Estimates, from a fitted model

ML-estimated electrical resistivity [μΩ cm]
In3Te | 36.7
Ta5Sb3 | 207
PtNbTiZrC4 | 113
Yb2.4Lu0.6Te4 | 147
Ti2SiSn (P6_3/mmc, no. 194) | 45.4
Ru5Ge3 | 187
Ca0.94Ba0.06Cu1.86P2 | 41.4
Zr2TeC | 39.9
CaAuP0.7Bi0.3 | 93
Rh1.08Sn0.15In0.85 | 26.6
Cu2Zr4O | 154
Co29Ba3Si4B10 | 91
Mn2.7Ca0.3As2 | 300
NbTiY | 77
Sn2NaP2 | 164
CdCa6Li2Si4 | 116